Predictions of a model fitted to DFT:

Task: estimate the ML-DFT (r2SCAN) result for Sn5Ir6 in C2/c.
Answer: average linear thermal expansivity at T = 300 K 8.7 ppm/°C

Task: estimate the ML-r2SCAN, quasi-harmonic to first order result for Ni7Si3 in C2/m.
Answer: r2SCAN-calculated average linear thermal expansivity at T = 300 K 11.5 ppm/°C